Machine-learning estimates, not calculations

* Fm-3m Co(111) on P63mc KSnAs(10-10): ML-r2SCAN+rVV10 (remark: this method failed a lab check: work of separation) ideal work of separation (W_sep) 1.36 J/m²
* ScB₁₂(110)/YMg(110) interface: ML-r2SCAN+rVV10 ideal work of separation (W_sep) 3.97 J/m²
* HoTe(100)/MgF₂(100) interface: ML-r2SCAN+rVV10 (remark: this method failed a lab check: work of separation) ideal work of separation (W_sep) 0.59 J/m²
* Al(100)/MnTe(101̄0) interface: ML-r2SCAN+rVV10 (remark: this method failed a lab check: work of separation) ideal work of separation (W_sep) 0.63 J/m²
* Mo₂N(001)/LiTl(100) interface: ML-r2SCAN+rVV10 ideal work of separation (W_sep) 1.85 J/m²
* Pm-3n V3Ge(100) on Fm-3m K2PtCl6(100): ML-r2SCAN+rVV10 (remark: this method failed a lab check: work of separation) ideal work of separation (W_sep) 1.64 J/m²
* Pt₂Si(101)/CaO(100) interface: ML-r2SCAN+rVV10 (remark: this method failed a lab check: work of separation) ideal work of separation (W_sep) 1.1 J/m²
* Ti(101̄1)/Ir₂P(100) interface: ML-r2SCAN+rVV10 ideal work of separation (W_sep) 7.47 J/m²
* Pd(111)/CuInSe₂(110) interface: ML-r2SCAN+rVV10 (remark: this method failed a lab check: work of separation) ideal work of separation (W_sep) 1.78 J/m²
* MnAs(101̄1)/TiAlN₂(001) [rock salt (100)] interface: ML-r2SCAN+rVV10 ideal work of separation (W_sep) 1.8 J/m²
* TmNiSb(100)/Sr₂TiO₄(001) interface: ML-r2SCAN+rVV10 ideal work of separation (W_sep) 1.16 J/m²
* ErMg(111)/rock-salt NbN(100) interface: ML-r2SCAN+rVV10 ideal work of separation (W_sep) 2.51 J/m²
* I4/mcm CuAl2(211) on Fm-3m Pd(110): ML-r2SCAN+rVV10 ideal work of separation (W_sep) 4.88 J/m²
* CuTe(001)/NbRuSb(100) interface: ML-r2SCAN+rVV10 (remark: this method failed a lab check: work of separation) ideal work of separation (W_sep) 1.09 J/m²
* ThGe(100)/Ta₃Al₂C(100) interface: ML-r2SCAN+rVV10 ideal work of separation (W_sep) 2.97 J/m²
* P4/nmm BaHfN2(001) on Fd-3m ZnRh2O4(100): ML-r2SCAN+rVV10 ideal work of separation (W_sep) 2.58 J/m²
* Fm-3m LaBi(100) on P21/c HfO2(11-1): ML-r2SCAN+rVV10 (remark: this method failed a lab check: work of separation) ideal work of separation (W_sep) 0.8 J/m²
* BaGeO₃(001)/LaOS(201) interface: ML-r2SCAN+rVV10 ideal work of separation (W_sep) 0.7 J/m²
* P63mc ZnS(10-10) [4H polytype] on Fm-3m Xe(111): ML-r2SCAN+rVV10 ideal work of separation (W_sep) 0.19 J/m²
* Pt(001)–NiSi₂(110) interface: ML-r2SCAN+rVV10 (remark: this method has passed no lab check, and failed one on pairs that react) separation work 4.43 J/m²
* Fd-3m YIr2(111) on Fm-3m Ni(111): ML-r2SCAN+rVV10 ideal work of separation (W_sep) 3.58 J/m²
* OsAl₂(001)/CdTe(100) interface: ML-r2SCAN+rVV10 ideal work of separation (W_sep) 1.11 J/m²
* Ac(111)/Bi₂Te₃(0001) interface: ML-r2SCAN+rVV10 (remark: this method failed a lab check: work of separation) ideal work of separation (W_sep) 1.27 J/m²
* Lu(101̄0)/hexagonal La(0001) interface: ML-r2SCAN+rVV10 ideal work of separation (W_sep) 2.14 J/m²
* NiSb(101̄1)/FeRh(111) interface: ML-r2SCAN+rVV10 ideal work of separation (W_sep) 3.64 J/m²
* Ti₃AlC(100)/Mn₂Au(001) interface: ML-r2SCAN+rVV10 ideal work of separation (W_sep) 3.2 J/m²
* Al(111)–CdF₂(110) interface: ML-r2SCAN+rVV10 (remark: this method failed a lab check: a work of adhesion's change between two substrates) separation work 1.43 J/m²
* Pnma NiGe(011) on Fm-3m LiCl(100): ML-r2SCAN+rVV10 (remark: this method failed a lab check: work of separation) ideal work of separation (W_sep) 0.27 J/m²
* VN(100)/LaOS(110) interface: ML-r2SCAN+rVV10 (remark: this method failed a lab check: work of separation) ideal work of separation (W_sep) 0.83 J/m²
* MgBr₂(0001)/SiO₂(110) (I4̄2d) interface: ML-r2SCAN+rVV10 ideal work of separation (W_sep) 0.2 J/m²
* PdTe(101̄0)/TaC(100) interface: ML-r2SCAN+rVV10 ideal work of separation (W_sep) 1.01 J/m²
* R-3m Sr2NBr(10-14) on F-43m ZnTe(110): ML-r2SCAN+rVV10 ideal work of separation (W_sep) 0.66 J/m²